# Surrogate-model predictions (not first-principles results)

ML-r2SCAN with HSE06's shift predicts that a-TiO$_2$-HfO$_2$-ZrO$_2$-SiO$_2$ (30 mol% HfO$_2$, 28 mol% ZrO$_2$ and 3 mol% SiO$_2$, balance TiO$_2$) (remark: a learned potential made the glass; this method failed a lab check) has a predicted Tauc gap of 4.29 eV. ML-r2SCAN with HSE06's shift gives a-Se$_{71}$Te$_{17}$Sb$_{12}$ (remark: a learned potential made the glass; this method failed a lab check) a predicted Tauc gap of 0.97 eV. ML-r2SCAN with HSE06's shift predicts that a-Si$_{42}$Ge$_{32}$Te$_{19}$Se$_7$ (remark: a learned potential made the glass; this method failed a lab check) has a predicted Tauc gap of 0.76 eV. ML-r2SCAN with HSE06's shift predicts that a-La$_2$O$_3$-SiO$_2$-ZrO$_2$ (molar ratio 60:20.8:19.2) (remark: a learned potential made the glass; this method failed a lab check) has a predicted Tauc gap of 5.22 eV. ML-r2SCAN with HSE06's shift gives amorphous As13Se50S23Te14 (remark: a learned potential made the glass; this method failed a lab check) a predicted Tauc gap of 1.24 eV. ML-r2SCAN with HSE06's shift predicts that amorphous Bi23Ga14Sb33Te30 (remark: a learned potential made the glass; this method failed a lab check) has a predicted Tauc gap of 0.44 eV. ML-r2SCAN with HSE06's shift gives amorphous Si58Y37Al5 oxynitride with 26% N (remark: a learned potential made the glass; this method failed a lab check) a predicted Tauc gap of 4.95 eV. ML-r2SCAN with HSE06's shift predicts that amorphous Sb44Ge31S25 (remark: a learned potential made the glass; this method failed a lab check) has a predicted Tauc gap of 0.27 eV. ML-r2SCAN with HSE06's shift predicts that a-S$_{58}$Hf$_{21}$Ge$_{16}$Se$_5$ (remark: a learned potential made the glass; this method failed a lab check) has a predicted Tauc gap of 2.36 eV. ML-r2SCAN with HSE06's shift gives a-Sb$_{63}$Te$_{21}$Si$_9$S$_7$ (remark: a learned potential made the glass; this method failed a lab check) a predicted Tauc gap of 0.34 eV. ML-r2SCAN with HSE06's shift predicts that amorphous Ti44Ni36Zr11Al9 oxide (remark: a learned potential made the glass; this method failed a lab check) has a predicted Tauc gap of 4.05 eV. ML-r2SCAN with HSE06's shift gives a-GeO$_2$-TiO$_2$ (31 mol% TiO$_2$, balance GeO$_2$) (remark: a learned potential made the glass; this method failed a lab check) a predicted Tauc gap of 4.74 eV.